Estimates for ideal, clean interfaces

| Compound | Method | Remark | Ideal work of separation [J m⁻²] |
|---|---|---|---|
| Ni3B (001) (Pnma) deposited on MoP2 (010) (Cmc2_1) | ML-r2SCAN+rVV10 | - | 4.2 |
| Rb2HgO2 (001) (I4/mmm) deposited on AgLaOS (102) (P4/nmm) | ML-r2SCAN+rVV10 | - | 0.5 |
| AuSn4 (010) (Ccce) deposited on NaBr (100) (Fm-3m) | ML-r2SCAN+rVV10 | this method failed a lab check: work of separation | 0.3 |
| ScGe2 (021) (Cmcm) deposited on MgPd (111) (Pm-3m) | ML-r2SCAN+rVV10 | - | 2.9 |
| Pm-3m TiRe(111) on Fm-3m AcH2(111) | ML-r2SCAN+rVV10 | - | 3.1 |
| Pm-3m PdCu3(111) on F-43m AlSb(111)B | ML-r2SCAN+rVV10 | this method failed a lab check: work of separation | 1.8 |
| LaSn3 (100) (Pm-3m) deposited on NdSe (100) (Fm-3m) | ML-r2SCAN+rVV10 | - | 1.2 |
| ZrGe (010) (Pnma) deposited on CuInSe2 (101) (I-42d) | ML-r2SCAN+rVV10 | this method failed a lab check: work of separation | 1.6 |
| PdCu3 (100) (Pm-3m) deposited on PdGe (011) (Pnma) | ML-r2SCAN+rVV10 | - | 2.7 |
| Fdd2 Sr3P4(100) on Cmcm SnSe(010) | ML-r2SCAN+rVV10 | - | 0.7 |
| Pnma YCrO3(100) on Fd-3m Lu2Sn2O7(110) | ML-r2SCAN+rVV10 | - | 1.5 |
| TmTl (111) (Pm-3m) deposited on Ir2P (111) (Fm-3m) | ML-r2SCAN+rVV10 | - | 3.2 |
| TaN (10-10) (P-62m) deposited on NiB (110) (Cmcm) | ML-r2SCAN+rVV10 | - | 4.2 |
| Li2S (111) (Fm-3m) deposited on La2O2Se (0001) (P-3m1) | ML-r2SCAN+rVV10 | - | 1.3 |
| SnO2 (100) (P4_2/mnm) deposited on Si3N4 (11-20) (P6_3/m) | ML-r2SCAN+rVV10 | - | 2.2 |
| Pnma FeB(001) on P4/nmm CaHI(001) | ML-r2SCAN+rVV10 | this method failed a lab check: work of separation | 0.1 |